Estimated by a model fitted to DFT

P4/mmm FePd(001) on Pnna GeAsSe(001) was studied in ML-predicted r2SCAN+rVV10 (remark: this method failed a lab check: work of separation), where its ideal work of separation (W_sep) equals 1.6 J/m^2.

Within ML-predicted r2SCAN+rVV10, Sr(001) on C49-structured TiSi2(111) (remark: this method has passed no lab check, and failed one on pairs that react) is found to have a separation work of 1.7 J/m^2.

a cubic Cs2TeCl6(111)/monoclinic V2O5(001) junction was studied in ML-predicted r2SCAN+rVV10, where its ideal work of separation (W_sep) equals 0.2 J/m^2.

Pm-3m TmMg(100) on P63/mcm Ti5Si3(0001) was studied in ML-predicted r2SCAN+rVV10, where its ideal work of separation (W_sep) equals 2.9 J/m^2.

Within ML-predicted r2SCAN+rVV10, a fcc Au(110)/rhombohedral SbI3(10-11) junction (remark: this method failed a lab check: work of separation) is found to have an ideal work of separation (W_sep) of 0.9 J/m^2.

Within ML-predicted r2SCAN+rVV10, a monoclinic As2Se3(010)/cubic Rb2Te(110) junction is found to have an ideal work of separation (W_sep) of 0.4 J/m^2.

Within ML-predicted r2SCAN+rVV10, P-6m2 WN(10-12) on Pnma BiF3(100) (remark: this method failed a lab check: work of separation) is found to have an ideal work of separation (W_sep) of 2 J/m^2.

Within ML-predicted r2SCAN+rVV10, a tetragonal BaAu2O4(110)/monoclinic Te2O5(001) junction is found to have an ideal work of separation (W_sep) of 1.1 J/m^2.

a NaCl-type HoS(100)/orthorhombic Sr3P4(100) junction was studied in ML-predicted r2SCAN+rVV10 (remark: this method failed a lab check: work of separation), where its ideal work of separation (W_sep) equals 0.9 J/m^2.

an orthorhombic BaI2(100)/orthorhombic Rh2O3(100) junction was studied in ML-predicted r2SCAN+rVV10, where its ideal work of separation (W_sep) equals 0.9 J/m^2.

Within ML-predicted r2SCAN+rVV10, Imm2 Cu2GeTe3(010) on Fm-3m VH2(110) is found to have an ideal work of separation (W_sep) of 1.1 J/m^2.

Within ML-predicted r2SCAN+rVV10, a cubic HfB12(100)/B2 TbMg(100) junction is found to have an ideal work of separation (W_sep) of 4.3 J/m^2.

a tetragonal TiAl3(112)/cubic Ba3SnO(110) junction was studied in ML-predicted r2SCAN+rVV10, where its ideal work of separation (W_sep) equals 0.9 J/m^2.

a fcc Rh(111)/cubic Pd3Sn(111) junction was studied in ML-predicted r2SCAN+rVV10, where its ideal work of separation (W_sep) equals 3.6 J/m^2.

a rhombohedral NaInSe2(10-14)/tetragonal La2O2Te(102) junction was studied in ML-predicted r2SCAN+rVV10, where its ideal work of separation (W_sep) equals 0.7 J/m^2.

Within ML-predicted r2SCAN+rVV10, a rhombohedral SrSn2As2(0001)/monoclinic InTaO4(010) junction (remark: this method failed a lab check: work of separation) is found to have an ideal work of separation (W_sep) of 0.5 J/m^2.

Within ML-predicted r2SCAN+rVV10, CoAl(110) on N-ended ε-TaN-structured TaN(11−21) (remark: this method has passed no lab check, and failed one on pairs that react) is found to have a separation work of 3 J/m^2.

an antifluorite Na2O(111)/rhombohedral NaHoS2(0001) junction was studied in ML-predicted r2SCAN+rVV10, where its ideal work of separation (W_sep) equals 0.9 J/m^2.

Tl(0001) on NiSi(111) was studied in ML-predicted r2SCAN+rVV10 (remark: this method has passed no lab check, and failed one on pairs that react), where its separation work equals 1.5 J/m^2.

Within ML-predicted r2SCAN+rVV10, an AlB2-type YSi2(11-20)/hexagonal CaAgAs(0001) junction (remark: this method failed a lab check: work of separation) is found to have an ideal work of separation (W_sep) of 0.8 J/m^2.

Within ML-predicted r2SCAN+rVV10, a cubic RhSi(111)/hexagonal Pt2Si3(0001) junction is found to have an ideal work of separation (W_sep) of 3.8 J/m^2.

Within ML-predicted r2SCAN+rVV10, a cubic NaCl(100)/cubic CaSe(100) junction is found to have an ideal work of separation (W_sep) of 0.3 J/m^2.

a TaN(10-10) [P-62m]/monoclinic Ta6S(001) junction was studied in ML-predicted r2SCAN+rVV10, where its ideal work of separation (W_sep) equals 4.4 J/m^2.

Within ML-predicted r2SCAN+rVV10, a cubic HoTe(100)/tetragonal LaOCl(001) junction (remark: this method failed a lab check: work of separation) is found to have an ideal work of separation (W_sep) of 0.6 J/m^2.

a body-centered tetragonal In(101)/post-perovskite CaPtO3(110) junction was studied in ML-predicted r2SCAN+rVV10 (remark: this method failed a lab check: work of separation), where its ideal work of separation (W_sep) equals 2.3 J/m^2.

a L10 NbIr(110)/rhombohedral Ni3S2(10-11) junction was studied in ML-predicted r2SCAN+rVV10, where its ideal work of separation (W_sep) equals 3.4 J/m^2.

a monoclinic Ta2Se3(10-1)/rhombohedral AlF3(01-12) junction was studied in ML-predicted r2SCAN+rVV10 (remark: this method failed a lab check: work of separation), where its ideal work of separation (W_sep) equals 0.3 J/m^2.

Within ML-predicted r2SCAN+rVV10, a tetragonal Hf2Ge(211)/monoclinic CaGa4O7(110) junction (remark: this method failed a lab check: work of separation) is found to have an ideal work of separation (W_sep) of 2.3 J/m^2.

Within ML-predicted r2SCAN+rVV10, a L10 MnPt(110)/body-centered tetragonal In(101) junction is found to have an ideal work of separation (W_sep) of 2.3 J/m^2.

Within ML-predicted r2SCAN+rVV10, a cubic HoTl(110)/cubic Y2O3(110) junction (remark: this method failed a lab check: work of separation) is found to have an ideal work of separation (W_sep) of 2 J/m^2.

Within ML-predicted r2SCAN+rVV10, a hexagonal PdTe(10-10)/MAX-phase Zr2InN(0001) junction is found to have an ideal work of separation (W_sep) of 3.3 J/m^2.

a tetragonal Hf5Te4(110)/B2 HoMg(100) junction was studied in ML-predicted r2SCAN+rVV10, where its ideal work of separation (W_sep) equals 1.7 J/m^2.